Machine-learning estimates, not calculations

ML-predicted r2SCAN+rVV10 run on CaCl2(110)/Cu2HgSiTe4(001) interface finished: work of separation = 0.3 J/m²